| Formula | Symmetry | Functional | α at 589 nm (direct transitions only) [per μm] |
|---|---|---|---|
| C8H12O4S | P21 | ML-r²SCAN+rVV10 shifted to the HSE06 gap | 0.0 |
| CdIrO8Zn4 | Cc | ML-r²SCAN shifted to the HSE06 gap | 27.9 |
| Ag6Br7Cl2GaZn | P1 | ML-r²SCAN+rVV10 shifted to the HSE06 gap | 0.0 |
| ICl (iodine monochloride) | Cmc2_1 | ML-r²SCAN+rVV10 shifted to the HSE06 gap | 0.0 |
| K3Nb2O10P2 | Pmc2_1 | ML-r²SCAN+U shifted to the HSE06 gap | 1.8 |
| As5Ba2KO15 | Pc | ML-r²SCAN shifted to the HSE06 gap | 0.0 |
| BaO6SrZr2 | Cmmm | ML-r²SCAN shifted to the HSE06 gap | 0.0 |
| BeO2Pt | Imma | ML-r²SCAN shifted to the HSE06 gap + spin-orbit coupling | 1.0 |